These calculated values have been blurred a little, so none is exact

Formula  System  Functional  Remark  Pairing energy for Ca_Zr⁰ + Ga_Zr⁺¹ ⇌ (Ca_Zr-Ga_Zr)⁺¹ (isolated defects minus complex) [eV]
monoclinic O2Zr  (Ca_Zr–Ga_Zr) defect complex  approximate HSE06  the host may rearrange around Ca_Zr–Ga_Zr(+1); a lower state of Ca_Zr–Ga_Zr(+1) may be missing; the host may rearrange around Ca_Zr(0); the host may rearrange around Ga_Zr(+1)  1.05